Machine-learning estimates for possibly hypothetical materials (not simulated directly)

ML-r2SCAN predicts that SrCaZr2In2 in P-3m1 has an estimated bandgap energy of 0.0 eV.
ML-HSE06 predicts that CaMg4Ru2PbO12 in R3m has an estimated bandgap energy of 1.8 eV.
ML-r²SCAN+rVV10 gives amorphous Se23S77 (remark: a learned potential made the glass) a material density of 2.5 g/cm3.
ML-r²SCAN with HSE06's shift gives melt-quenched amorphous Hf0.52B0.2Al0.17La0.11O1.76 (remark: a learned potential made the glass; this method failed a lab check) an estimated E_Tauc of 5.8 eV.
ML-r²SCAN with HSE06 band edges predicts that the Mg_Cu defect in CuZnGaSe3 in Cm (remark: further charges may be stable) has a transition level ε(0/+) measured from the VBM of 1.2 eV.
ML-r2SCAN predicts that Co2NiGa in P4/mmm has a formation energy per atom of -0.1 eV/atom.
ML-r²SCAN+rVV10 with HSE06 band edges gives the PrN(100) [Fm-3m]/Cu3AsS4(010) [Pmn21] interface (remark: 4f levels left out) a barrier height for holes going from PrN to Cu3AsS4 of 0.1 eV.
ML-r²SCAN with HSE06's shift predicts that melt-quenched amorphous YBSrOxNy (Y:B:Sr = 73:16:11, O:N = 94:6) (remark: a learned potential made the glass; this method failed a lab check) has an estimated E_Tauc of 4.3 eV.